Machine-learning estimates, not calculations

- Fm-3m BaO(100)/I4/mmm Sr4P2O(001) stack: ML-estimated r2SCAN+rVV10 work of separation (WoS) 0.7 J/m^2
- Pnnm OsP2(101) on I4/mcm SrS2(001): ML-estimated r2SCAN+rVV10 work of separation (WoS) 2.1 J/m^2
- F-43m SiGe(110)/P-3m1 CaCd2Sb2(0001) stack: ML-estimated r2SCAN+rVV10 work of separation (WoS) 1.1 J/m^2
- R-3m Ti8C5(01-12)/Fm-3m LuS(100) stack: ML-estimated r2SCAN+rVV10 work of separation (WoS) 1.5 J/m^2
- P-6m2 MoC(10-10)/Pnma GeSe(100) stack: ML-estimated r2SCAN+rVV10 (remark: this method failed a lab check: work of separation) work of separation (WoS) 1.2 J/m^2
- Pm-3m TmAu(110) on I4/m Ti5Te4(100): ML-estimated r2SCAN+rVV10 work of separation (WoS) 1.1 J/m^2
- R-3c InF3(01-12)/Fddd RuAl2(111) stack: ML-estimated r2SCAN+rVV10 work of separation (WoS) 2.2 J/m^2
- Fm-3m ThGe(100)/Pm-3m TbMg(100) stack: ML-estimated r2SCAN+rVV10 work of separation (WoS) 2.1 J/m^2
- Ibam V6Si5(010)/P2_1/m V2O5(001) stack: ML-estimated r2SCAN+rVV10 (remark: this method failed a lab check: work of separation) work of separation (WoS) 1.9 J/m^2
- I4/mmm TaNi2(001)/I-42d AgInSe2(110) stack: ML-estimated r2SCAN+rVV10 (remark: this method failed a lab check: work of separation) work of separation (WoS) 2.2 J/m^2
- R-3 Mo3Te4(10-11)/Ibam Ba2ZnSb2(010) stack: ML-estimated r2SCAN+rVV10 (remark: this method failed a lab check: work of separation) work of separation (WoS) 0.9 J/m^2
- Pm-3m KMnF3(100)/F-43m LiAlSi(100) stack: ML-estimated r2SCAN+rVV10 work of separation (WoS) 2.1 J/m^2